Estimated by a model fitted to DFT

Task: estimate the ML-estimated HSE06 result for the Cl_S-Hf_Mo pair in 2H-MoS2 (P63/mmc) (remark: shallow levels aren't counted).
Answer: ε(0/-1) above the valence band maximum 0.16 eV

Task: estimate the ML-estimated HSE06 result for a complex of P at a N site and Re at a Ga site in wurtzite GaN (remark: shallow levels aren't counted).
Answer: ε(+3/+2) − E_V 0.62 eV

Task: estimate the ML-HSE06 result for substitutional Li on the Al sublattice beside a Hf atom occupying an Al site in α-Al2O3 (R-3c) (remark: shallow levels aren't counted).
Answer: position of the -1/-2 level above the VBM 7.73 eV

Q: What does surrogate HSE06 give for Ag at a C site next to a H atom at an interstitial site in C (Fd-3m) (remark: shallow levels aren't counted)?
A: The transition level above valence band (+1/0) is 0.85 eV.